Learned estimates of DFT results

ML-r2SCAN+rVV10 gives ordered LiSe0.5S0.5 (space group Cm, no. 8) a vibrational free energy F_vib at T = 200 K of 24.8 meV atom⁻¹. ML-r2SCAN predicts that Mn2Si (space group Pnma) has a vibrational free energy F_vib at T = 200 K of 31.7 meV atom⁻¹.